Surrogate-model predictions

## Al(100) on a CuAlTe₂(001) substrate
estimated r2SCAN+rVV10 results
remark: this method failed a lab check: work of separation
work of separation: 0.9 J/m²

## YGe(001) on a Cs₂S₃(110) substrate
estimated r2SCAN+rVV10 results
remark: this method failed a lab check: work of separation
work of separation: 0.9 J/m²

## IrSi(101) on a MgPd(110) substrate
estimated r2SCAN+rVV10 results
work of separation: 3 J/m²

## Pm-3m ScPt(110) on Cmcm ZrSi2(001)
estimated r2SCAN+rVV10 results
work of separation: 2.5 J/m²

## NbIr(110) on a Ti(101̄1) substrate
estimated r2SCAN+rVV10 results
work of separation: 5.4 J/m²

## P63/mmc Zr(10-11) on Fm-3m ZrC(100)
estimated r2SCAN+rVV10 results
work of separation: 3.1 J/m²

## tetragonal HfO₂(100) on a BaAgSb(101̄0) substrate
estimated r2SCAN+rVV10 results
work of separation: 0.9 J/m²

## Fe(110) on ZnGa2O4(001) (spinel structure)
estimated r2SCAN+rVV10 results
remark: this method failed a lab check: a work of adhesion's change between two substrates
work of separation: 1.7 J/m²